Surrogate-model predictions

[ML-predicted r2SCAN+rVV10] P4/mmm FePt(100) on P6/mmm ZrB2(10-11): work of interfacial separation = 3.84 J/m2
[ML-predicted r2SCAN+rVV10] I4/mmm In(110) on P4/nmm NdOCl(001) (remark: this method failed a lab check: work of separation): work of interfacial separation = 0.24 J/m2
[ML-predicted r2SCAN+rVV10] film of Nb3Sn(100) [Pm-3n] on Dy(0001) [P63/mmc]: work of interfacial separation = 2.96 J/m2
[ML-predicted r2SCAN+rVV10] film of Pt(100) [Fm-3m] on Ti2N(110) [P42/mnm]: work of interfacial separation = 6.21 J/m2
[ML-predicted r2SCAN+rVV10] P63/mmc Ru(0001) on Pm-3m TiRu(110): work of interfacial separation = 5.15 J/m2
[ML-predicted r2SCAN+rVV10] film of TiTe2(0001) [P-3m1] on SrSb2O6(10-11) [P-31m] (remark: this method failed a lab check: work of separation): work of interfacial separation = 0.25 J/m2
[ML-predicted r2SCAN+rVV10] film of In(101) [I4/mmm] on AlInAs2(001) [P-4m2] [zincblende (100)] (remark: this method failed a lab check: work of separation): work of interfacial separation = 1.09 J/m2
[ML-predicted r2SCAN+rVV10] film of W5Si3(110) [I4/mcm] on Ru(0001) [P63/mmc]: work of interfacial separation = 5.07 J/m2
[ML-predicted r2SCAN+rVV10] film of SrGa4(112) [I4/mmm] on HfSiS(001) [P4/nmm]: work of interfacial separation = 0.54 J/m2
[ML-predicted r2SCAN+rVV10] film of Mo2N(001) [I41/amd] on Cr(100) [Im-3m]: work of interfacial separation = 4.6 J/m2
[ML-predicted r2SCAN+rVV10] film of RbErS2(10-14) [R-3m] on InGaAs2(112) [P-4m2] [zincblende (110)]: work of interfacial separation = 0.54 J/m2
[ML-predicted r2SCAN+rVV10] film of MoN(11-20) [P63mc] on MoS2(0001) [R3m] (remark: this method failed a lab check: work of separation): work of interfacial separation = 1.42 J/m2
[ML-predicted r2SCAN+rVV10] film of NiGe(011) [Pnma] on Y2C(10-14) [R-3m]: work of interfacial separation = 2.29 J/m2
[ML-predicted r2SCAN+rVV10] film of Er(0001) [P63/mmc] on Ir4Si5(001) [P21/m]: work of interfacial separation = 4.2 J/m2
[ML-predicted r2SCAN+rVV10] Fm-3m SrS(100) on Fddd Ag2SeO4(001): work of interfacial separation = 0.87 J/m2
[ML-predicted r2SCAN+rVV10] film of CoPt(001) [P4/mmm] on LaGaO3(100) [Pnma] (remark: this method failed a lab check: work of separation): work of interfacial separation = 1.99 J/m2